According to ML-DFT-HSE06, orthorhombic YGaOTe2 (010) in Pca21, no. 29 (from the bulk band edges) has a VBM depth below vacuum of 5.7 eV.
At the ML model of a dielectric-dependent hybrid + SOC level, K0.5Ag0.5NbO3/SrHf0.75Sn0.25O3 on SrHf0.75Sn0.25O3(001) (remark: this method failed a lab check) shows a conduction band offset (second layer relative to the first layer) of 3.1 eV.
According to ML-DFT-r2SCAN, Y5Si3 on AlGaAs2(001) has an areal energy density of the interface of -0.9 J m-2.
At the ML-r²SCAN+rVV10 with HSE06 band edges level, NiAl (110) bonded to LiCl (001) shows an electron barrier height of 4.5 eV.
According to ML-r²SCAN+rVV10, amorphous Al53Nb27P9O11 at 2.283 g/cm³ (remark: a learned potential made the glass) has a ΔEf of -0.6 eV atom⁻¹.
At the ML-DFT-r2SCAN level, Lu2Si2O7 in P-1 shows a hole effective mass of 12 m0.
At the ML-DFT-r2SCAN level, monoclinic In4Pd21Pt3O32 (001) in Pc, no. 7 shows an E_surf of 1.5 J m-2.
According to ML-HSE06 + SOC, GaAs0.6875P0.3125/Si0.3125Ge0.6875 on GaAs(110) (remark: this method failed a lab check) has a conduction band offset (second layer relative to the first layer) of -0.2 eV.
At the ML-r²SCAN+rVV10 with HSE06 band edges level, a molybdenum dopant on a phosphorus site (MoP) in monoclinic Sr2GaSiP in P21/m, no. 11 (Δμ at the growth limit of lowest defect ΔHf) (remark: further charges may be stable) shows a formation energy ΔEf with the Fermi level at the center of the bandgap of 2.9 eV.
At the ML-DFT-r2SCAN level, a dilute Zn impurity in bcc Ta shows a solution energy relative to the elemental solute of 0.3 eV.
According to ML-DFT-r2SCAN, MoPd on a ZrO2 substrate (remark: a learned potential made the glass; this method failed a lab check) has an EWF of 4.4 eV.
At the ML-DFT-r2SCAN level, oxygen in copper at 700 K shows a segregation free energy at grain boundaries (ΔF_seg) of -0.8 eV.
According to ML-DFT-r2SCAN, AlAs (001) with a TiS overlayer has an areal energy density of the interface of 0.8 J m-2.
According to ML-r²SCAN+rVV10, monolayer α-In2Se3 (octahedral In down) on Co(0001) has a work of adhesion W_adh for rigid separation of 2.2 J m-2.
At the ML-r²SCAN with HSE06 band edges level, a carbon dopant on a phosphorus site (CP) in tetragonal MgP2 in P43212, no. 96 (remark: further charges may be stable) shows a donor level (0/1+) above Ev of 0.4 eV.
According to ML-r²SCAN+U, monoclinic CoAlB2O6 (131) in C2/c, no. 15 has an E_surf of 1.5 J m-2.